Estimates for ideal, clean interfaces

- P42/n Zr3Si(100) on Pm-3n Mo3Si(100): ML-estimated r²SCAN+rVV10 work of separation 3.99 J m-2
- Zn(0001) deposited on B-terminated NbB2(0001) (aluminium diboride structure): ML-estimated r²SCAN+rVV10 (remark: this method has passed no lab check, and failed one on pairs that react) work of separation 1.76 J m-2
- I41/amd Sn(110)/Fm-3m Na2S(110) stack: ML-estimated r²SCAN+rVV10 (remark: this method failed a lab check: work of separation) work of separation 0.49 J m-2
- Pbam Ru5Si3(110) on P-4m2 AlInP2(100) [zincblende (110)]: ML-estimated r²SCAN+rVV10 (remark: this method failed a lab check: work of separation) work of separation 3.1 J m-2
- I4/mcm Mo5Si3(101)/Im-3 IrAs3(110) stack: ML-estimated r²SCAN+rVV10 (remark: this method failed a lab check: work of separation) work of separation 3.39 J m-2
- P6/mmm HfB2(10-11)/Fm-3m Ni(111) stack: ML-estimated r²SCAN+rVV10 work of separation 4.38 J m-2
- I4/mmm Ba2ZnN2(101)/Cmcm Sr2Ta2O7(010) stack: ML-estimated r²SCAN+rVV10 work of separation 0.69 J m-2
- TiAl(101) deposited on NaCl(001) (rock salt structure): ML-estimated r²SCAN+rVV10 (remark: this method failed a lab check: a work of adhesion's change between two substrates) work of separation 0.35 J m-2